Estimated by a model fitted to DFT

{"compound": "ZnAl2S4 (110)/TiCoSb (110) junction", "method": "ML-estimated r²SCAN+rVV10", "work of separation [J/m²]": 1.5}
{"compound": "RuAl (111)/cubic CuI (111)B junction", "method": "ML-estimated r²SCAN+rVV10", "remark": "this method failed a lab check: work of separation", "work of separation [J/m²]": 2.05}